Machine-learning estimates, not calculations

With ML-estimated r2SCAN, we obtain for Co_Si with a neighbouring V_Si with charge +2 in SiC (space group P63mc) (4H) a diffusion barrier of 4.87 eV.
Calculations on the N_O-Te_O complex in bixbyite Y2O3 with surrogate HSE06 (remark: shallow levels aren't counted) yield a location of ε(+1/0) above the valence band edge of 2.66 eV.
Calculations on C on the O site paired with Si in place of one Sr atom in antiferrodistortive SrTiO3 with ML-estimated HSE06 (remark: shallow levels aren't counted) yield a thermodynamic charge transition level (+8/+6) from the valence band of 1.62 eV.
With estimated HSE06, we obtain for substitutional Al on the Hf site paired with a single Nb atom replacing Hf at nearest-neighbour distance in HfO2 (space group Pca21) (remark: shallow levels aren't counted) a +2/+1 thermodynamic level (from VBM) of 0.39 eV.
With surrogate HSE06, we obtain for interstitial C next to interstitial Na in hafnon (HfSiO4) (remark: shallow levels aren't counted) a ε(+1/0) referenced to the valence band edge of 3.95 eV.
With ML-HSE06, we obtain for Ti replacing a W atom beside Re in place of one W atom in 2H-WSe2 a neutral complex dissociation energy of 1.35 eV.
With ML-predicted r2SCAN, we obtain for mobile interstitial Ag with charge 0 in SiGe (space group F-43m) (ordered zinc-blende) a migration energy of 0.45 eV.
With ML-predicted HSE06, we obtain for a nearest-neighbor pair of O substituting for N and Cu replacing a B atom in cubic BN (remark: shallow levels aren't counted) an energy of the 0/-1 transition above the valence band top of 2.14 eV.
Calculations on B(i) in charge state -1 in monoclinic ZrO2 with surrogate r2SCAN yield a diffusion barrier of 1.67 eV.
With estimated HSE06, we obtain for the C_O-Zr_Mg pair in periclase (MgO) a stabilization energy of the pair in C_O(+4) + Zr_Mg(+2) → C_O–Zr_Mg(+6) of -2.67 eV.
With ML-estimated HSE06, we obtain for the 1NN complex of a single O vacancy with the Cu interstitial in tetragonal rutile SnO2 (remark: shallow levels aren't counted) a depth of the +3/+1 level below the CBM of 1.08 eV.
With ML-HSE06, we obtain for a single O vacancy next to a single Cl atom replacing O in rutile GeO2 (remark: shallow levels aren't counted) a +3/+1 level relative to the VBM of 2.19 eV.
Calculations on O on Te's site next to interstitial H in zinc-blende ZnTe with surrogate HSE06 yield a binding energy of the complex formed via O_Te(0) + H_i(+1) → O_Te–H_i(+1) of 0.9 eV.
Calculations on As occupying one Si site paired with As on the O sublattice at nearest-neighbour distance in quartz (SiO2) (space group P3221) with surrogate HSE06 (remark: shallow levels aren't counted) yield a +1/0 level, VBM-referenced of 2.42 eV.
With ML-estimated HSE06, we obtain for As on C's site next to H on C's site in diamond a reaction energy gain for As_C(+1) + H_C(-1) → As_C–H_C(0) of 3.71 eV.
With ML-estimated HSE06, we obtain for a nearest-neighbor pair of Mn at an In site and B on the Zn site in crystalline InGaZnO4, with Ga and Zn ordered in rows (remark: shallow levels aren't counted) a +3/+2 ionization level above the VBM of 0.08 eV.
With ML-HSE06, we obtain for In at an interstitial site with the Cl_As substitutional defect as its nearest neighbour in In0.5Ga0.5As, with In and Ga in alternate (001) planes (the real alloy is mostly random) a binding energy of the +1 complex of 0.84 eV.
With ML-HSE06, we obtain for the Zr_Al-Ni_i complex in wurtzite AlN (space group P63mc) (remark: shallow levels aren't counted) an energy of the +2/+1 transition above the valence band top of 1.8 eV.
Calculations on the +1 state of the Ta interstitial in Y3Al5O12 (garnet) with ML-estimated HSE06 yield a migration barrier of 1.36 eV.
With ML-predicted HSE06, we obtain for a nearest-neighbor pair of a H interstitial and interstitial Be in litharge-type SnO a binding energy at E_F = the valence band's top of -0.28 eV.
With ML-predicted HSE06, we obtain for a single Ag atom replacing Zn and a single Nb atom replacing Zn on neighbouring sites in zincite (ZnO) a binding energy (positive if they attract) (Ag_Zn(-1) + Nb_Zn(+1) → Ag_Zn–Nb_Zn(0)) of 0.66 eV.
With ML-HSE06, we obtain for the nearest-neighbour configuration of Sn substituting for Ti and Re occupying one Ti site in rutile TiO2 a neutral binding energy of -0.02 eV.
With ML-estimated HSE06, we obtain for a complex of the V_N defect and the Ga_N substitutional defect at nearest-neighbour separation in wurtzite GaN (space group P63mc) a binding energy with pair and constituents neutral of 1.94 eV.
Calculations on Mo on Ga's site next to interstitial vanadium (V, which isn't a vacancy) in β-Ga2O3 (space group C2/m) with ML-estimated HSE06 (remark: shallow levels aren't counted) yield a transition level above valence band (+1/0) of 3.74 eV.